Surrogate-model predictions (not first-principles results):

formula; method; remark; dens. [g/cm^3]
Si0.81La0.19O1.27N0.423 glass; ML-r²SCAN+rVV10; a learned potential made the glass; 3.44
amorphous Zn88In12 oxide; ML-r²SCAN+rVV10; a learned potential made the glass; 5.75
amorphous Fe49Co18P18Ti15; ML-r2SCAN meta-GGA; a learned potential made the glass; 6.86
(In2O3)0.565(SnO2)0.29(Y2O3)0.048(ZrO2)0.097 glass; ML-r²SCAN+rVV10; a learned potential made the glass; 6.64
non-crystalline Ca48Ti22Cr8B22; ML-r2SCAN meta-GGA; a learned potential made the glass; 2.37
(HfO2)0.98(Y2O3)0.02 glass; ML-r²SCAN+rVV10; a learned potential made the glass; 9.37
In58As8Te34 glass; ML-r²SCAN+rVV10; a learned potential made the glass; 6.16
(Al2O3)0.47(K2O)0.38(P2O5)0.15 glass; ML-r²SCAN+rVV10; a learned potential made the glass; 2.51
Bi30Sb26S44 glass; ML-r²SCAN+rVV10; a learned potential made the glass; 5.52
non-crystalline Co63Ta15Si22; ML-r2SCAN meta-GGA; a learned potential made the glass; 9.86
non-crystalline Fe47Co23B30; ML-r2SCAN meta-GGA; a learned potential made the glass; 7.45
amorphous HfO0.63N0.91; ML-r²SCAN+rVV10; a learned potential made the glass; 10.23